Estimates, from a fitted model

Each compound, then its ML-estimated high-frequency permittivity
Mn₁.₉Ga₀.₆₃Fe₀.₃₇O₄ is 4.82
TbFeS3 is 9.8
Gd₂Mo₅O₁₃ is 6.2
Ho₂NiO₄ is 4.34
Zn₅.₅₄GaSn₀.₄₆O₈ is 3.65
Ba₂FePrS₅ is 6.8
Sr₂EuZn₆Sb₆ is 14.0
Bi₅P₂IO₁₂ is 4.76
NaZn₂Br₅ is 3.05
YNO₃ is 3.25
Cs₃P is 6.6
Na₂NbCl₇ is 3.07
Li₁₂LaFe₂Cl₁₉ is 2.95
FeAlF₆ (R3̄) is 2.25
Rb1.84K0.16MoS4 is 4.26
RbTl₂PO₄ is 3.39